Predictions of a model fitted to DFT:

We ran ML-HSE06 hybrid DFT on a-Sb36Te27Se37 (remark: a learned potential made the glass) and found that its estimated band gap Eg excluding band-tail states is 1.45 eV.

We ran ML-r2SCAN meta-GGA on SrAl4Se7 (#7) and found that its bulk modulus K is 28.8 GPa.